Estimated by a model fitted to DFT

anatase titanium dioxide, Te_O-Sn_Ti complex by ML-predicted HSE06 hybrid DFT (remark: shallow levels aren't counted) -> transition level above valence band (+4/+2) 1.65 eV
zinc blende aluminum arsenide (#216), Cuᵢ-Nb_Al complex by ML-HSE06 hybrid DFT (remark: shallow levels aren't counted) -> transition level above valence band (+1/0) 1.72 eV